Estimates, from a fitted model

Each compound, then its ML-estimated formation enthalpy [eV atom⁻¹]
LaNbBr8 | -1.44
indium(III) chloride | -1.40
Pr7S6Cl9 | -2.60
silver diboride | 0.17
SrAlSiO4F | -3.55
CaAlHI4 | -1.12
CrGaO3 (space group Pnma) | -2.30
Pt2MnGa | -0.61
NaBrO2 | -0.76
Zn2TaH3O6 | -1.90
Yb3Al11 | -0.31
SbSe4Ru3F6 | -1.29
NbMg2 | 0.02
SbRhF8 | -2.07
CdSi2 | 0.10
Li2Ca0.85Cu0.15 | -0.03
MnSiPt2 | -0.63
Ta4Br2O15 | -1.93
ZrAl0.79Zn2.21 | -0.46
NiAg2SnS4 | -0.36
Fe6.01Ni2.99S8 | -0.54
Y2Ir7 (space group R-3m) | -0.50
Rb6InPd3Cl21 | -1.39
K6Ge2Te3Se4 | -1.00